| Crystal | Space group | Method | Result |
|---|---|---|---|
| Ca5TiCd2Mo4O19 | P21/c | ML-r2SCAN | hole density of states mass 4.8 m_e |
| Pt3 S8 V2 | Pbam | ML-r2SCAN | density 6.26 g/cm³ |